Properties predicted by machine learning for possibly hypothetical materials (not simulated directly)

With ML-r²SCAN+rVV10, we obtain for a-Si–Li–Y–O (21.2 at.% Si, 18.6 at.% Li, 3.5 at.% Y and 56.8 at.% O) (remark: a learned potential made the glass) a bond length (mean) of 1.858 Å.
With ML-r2SCAN, we obtain for AgBaGeMg2 in I4mm, No. 107 a L* of 79.7.
Calculations on Ni2VZn in Fm-3m, No. 225 with ML-r2SCAN yield a spin polarization at EF of 25 %.
Calculations on InLa8P4S3 in R-3m, No. 166 with ML-r2SCAN yield a minimum unscreened plasma energy over polarizations of 2.41 eV.
Calculations on Ir2RuW in Ama2, No. 40 with ML-r2SCAN yield an imaginary part of the dielectric function at 633 nm of 35.3.
With ML-r²SCAN+rVV10 shifted to the HSE06 gap, we obtain for AlF3H2 in Cmcm, No. 63 a refractive index extrapolated to infinite wavelength of 1.390.
Calculations on HgZnS2 in Pnma with ML-r²SCAN+rVV10 shifted to the HSE06 gap yield a predicted absorption onset energy minus bandgap of 0.106 eV.
With ML-r2SCAN, we obtain for BiMn3Pd14SiSr2 in P-4m2, No. 115 a formation energy per atom including spin-orbit coupling of -0.46 eV per atom.